Machine-learning estimates, not calculations

Task: estimate the ML-r2SCAN+rVV10 result for a LaRu2(111)/InTaO4(010) junction (remark: this method failed a lab check: work of separation).
Answer: work of separation 2.24 J m-2

Q: What does ML-r2SCAN+rVV10 give for a Ti2AlC(0001)/cubic LaAlO3(110) junction (remark: this method failed a lab check: work of separation)?
A: The work of separation is 2.62 J m-2.

Task: estimate the ML-r2SCAN+rVV10 result for a NbB2(10-11)/PtGe(001) junction.
Answer: work of separation 2.29 J m-2

Q: What does ML-r2SCAN+rVV10 give for a Nb5Te4(110)/Ta(110) junction?
A: The work of separation is 2.31 J m-2.

Task: estimate the ML-r2SCAN+rVV10 result for a TiNiSn(100)/MoO3(100) junction.
Answer: work of separation 1.75 J m-2

Q: What does ML-r2SCAN+rVV10 give for a hexagonal NbN(10-10)/Zr3Al3C5(0001) junction?
A: The work of separation is 3.25 J m-2.

Q: What does ML-r2SCAN+rVV10 give for Cmc21 Ca3Ti2O7(100) on F-43m AlP(100)?
A: The work of separation is 1.77 J m-2.

Q: What does ML-r2SCAN+rVV10 give for a HfB2(0001)/TaSb2(10-1) junction?
A: The work of separation is 2.77 J m-2.